Values estimated by a neural network for real and hypothetical materials (not first-principles results)

ML-r2SCAN run on LiVTeF (#129) finished: CBM effective mass = 3.2 m₀
ML-HSE06 with spin–orbit coupling run on ZnSeTe (Te fraction 0.1875)/AlAsP (P fraction 0.375) on a (001) GaAs substrate (remark: this method failed a lab check) finished: valence-band offset (ZnSe0.8125Te0.1875 minus AlAs0.625P0.375) = 0.06 eV